Estimates, from a fitted model

# ML-estimated bandgap [eV]; ML-estimated formation energy [eV/atom]; ML-estimated Debye temperature [K]
Ga1.47Fe0.53O3 = 2.75, -2.1, 586
Cd0.82Mg0.18Se = 2.12, -0.8, 187
LiInS0.2Se1.8 = 2.61, -1.0, 227
BiFO2Sr = 3.44, -2.5, 252
O6Sr3Ta = 4.34, -3.2, 391
BrLa3O8Si2 = 5.96, -3.5, 402
Ba6CrN5 = 0.50, -0.8, 198
B8Ca6Cd6Ge17O58 = 4.62, -2.3, 464
Br3Mn = 1.83, -1.0, 151
ErFeTe3 = 0.18, -0.8, 181
Cd0.9Mn0.1Cr2Se4 (Fd-3m) = 1.25, -0.73, 235
Y2N0.06SO1.94 = 4.58, -3.6, 463
Ca3Sb0.5Sc1.5O5Te = 2.57, -3.0, 382
CaH2Se2 = 3.74, -0.9, 206
BrO8Sr3Te3 = 3.69, -2.1, 251
V2Mo2O9 (P21/c) = 1.34, -2.2, 387